A fitted model's guesses for real and hypothetical materials

## V(110)/Hf-terminated SrHfO3(101) (orthorhombic perovskite structure) stack
ML-r2SCAN+rVV10 with HSE06 band edges results
Schottky barrier height for electrons: 1.75 eV

## Hg3ZnPtO6 (space group R-3c), Zn vacancy, in the growth that favours it most
ML-r2SCAN with HSE06 band edges results
remark: further charges may be stable
formation energy (EF = Eg/2): 2.12 eV

## In2PtTi (space group Amm2)
ML-r²SCAN results
rigidity modulus: 38.9 GPa

## a-P0.7Sr0.3O1.7/4H-SiC gate stack
ML-r2SCAN with hybrid band edges results
remark: a learned potential made the glass; this method failed a lab check
ΔEc (insulator relative to the semiconductor): 3.51 eV

## monolayer GaTe on Y(10-10)
ML-r2SCAN+rVV10 with HSE06 band edges results
remark: this method failed a lab check
Schottky barrier height for electrons: 1.23 eV

## amorphous Nb2O5 on monolayer MoTe2
ML-r2SCAN with hybrid band edges results
remark: a learned potential made the glass; this method failed a lab check
ΔEc (insulator relative to the semiconductor): -0.29 eV

## stannite-type copper magnesium tin sulfide, Al_Sn
ML-r2SCAN with HSE06 band edges results
remark: further charges may be stable
(0/1-) defect level above the top of the valence band: 0.10 eV

## SrAcAl3O7 (space group Cmm2), neutral O vacancy, O-rich
ML-r²SCAN results
E_form: 6.49 eV

## InGaP2(001) contacted by PdSn3
ML-r2SCAN with HSE06 band edges results
remark: this method failed a lab check
Schottky barrier height for electrons: 0.92 eV

## LaAlO3(11-20) [R-3c] grown on WS2(0001) [P6_3/mmc]
ML-r2SCAN+rVV10 with HSE06 band edges results
valence band step from the substrate to the film: -2.11 eV

## bilayer TiBr2
ML-r2SCAN+rVV10 results
remark: this method failed a lab check
ideal work of separation: 0.201 J/m²

## Ag(001)/MoSi2(101) (molybdenum disilicide structure) stack
ML-r2SCAN+rVV10 results
remark: this method failed a lab check
work of separation W_sep: 2.38 J/m²

## Cu2NpCa2Si2S (space group R-3m)
ML-GGA-PBEsol results
ρ(300 K): 58 μΩ·cm

## Pd(001) on ZrO2-ended BaZrO3(001) (cubic perovskite structure)
ML-r2SCAN+rVV10 with HSE06 band edges results
Schottky barrier height for electrons: 2.29 eV

## V72MnGe23N24 (space group Fmm2), (101) surface
ML-RPBE results
RPBE adsorption energy of CO: -1.92 eV

## Si3N4(11-20) [P6_3/m] grown on Cu2ZnSnS4(100) [I-4]
ML-r2SCAN+rVV10 with HSE06 band edges results
valence band step from the substrate to the film: -1.91 eV